Learned estimates of DFT results for real and hypothetical materials (not calculations)

BaZnCrF7 (space group P2/c) by ML-DFT-HSE06 → electronic permittivity 2.4
CdAl12O19 (space group P6_3mc) by ML-DFT-HSE06 → electronic permittivity 3.1
Ca3Fe2O6 (space group I4/mmm) by ML-PBEsol+U → electronic permittivity 5.1
BeLaAlGeN4 (space group P3_221) by ML-DFT-r2SCAN → electronic permittivity by r2SCAN 5.7
Ca2Si5Ge3Te5 (space group Cc) by ML-r²SCAN and r²SCAN+rVV10 → electronic permittivity 11
Ca2CrNbO6 (space group P2_1/c) by ML-HSE06, on the structure from r²SCAN+U → electronic permittivity 4.6
Cs2SrGeSe4 (space group C2) by ML-DFT-r2SCAN → electronic permittivity by r2SCAN 4.1
Sc5Sn2BiO11 (space group P-1) by ML-DFT-HSE06 → electronic permittivity 4.8
MgGaBiW6S2O13 (space group P-43n) by ML-DFT-HSE06 → electronic permittivity 6.7
BaSr23Ca8O32 (space group P4/mmm) by ML-DFT-r2SCAN → electronic permittivity 3.5
Sr4CuO5 (space group I-4) by ML-DFT-HSE06 → electronic permittivity 3.7
Sr5Sc3Pt4Rh3S20 (space group R3m) by ML-HSE06, on the structure from r²SCAN → electronic permittivity in HSE06 7.7
Ni2Si3O8 (space group C2/m) by ML-HSE06, on the structure from r²SCAN+U → electronic permittivity 3.3
GdSbO4 (space group P2/c) by ML-DFT-HSE06 → electronic permittivity 3.9
HfWO4 (space group I41/amd) by ML-DFT-HSE06 → electronic permittivity 5.5
CoGaAlS4 (space group P4_122) by ML-DFT-HSE06 → electronic permittivity 6.7